A fitted model's guesses (not first-principles results)

* cubic ZnMn₃O₄ [Pm3̄n]: ML-r²SCAN reflectance at a wavelength of 650 nm 15.3 %
* MnIr(112)/SrH₂(100) interface: ML-r2SCAN+rVV10 shortest interfacial contact distance 1.65 angstrom
* Ba3Te2O [P-3m1]: ML-r2SCAN+rVV10 in-plane electron effective mass m*_ab 0.38 m₀
* Na3Y3NpS8 [R-3m]: ML-r2SCAN+rVV10 and r2SCAN mean longitudinal optical phonon energy 35.6 meV
* VCrCoPt [Pmmm]: ML-r²SCAN absorptive part of the interband relative permittivity at 1 eV 29.3
* monoclinic CoO(OH) [P2₁/c]: ML-r2SCAN+U E(next same-spin CB) − E(lowest CB) 0.02 eV
* triclinic MgBe₂In₂I₆ [P1̄]: ML-r2SCAN+rVV10 estimated band gap with SOC 2.36 eV
* cubic ScHfCoSi [F4̄3m]: ML-r²SCAN net magnetic moment μ 0.013 μB per atom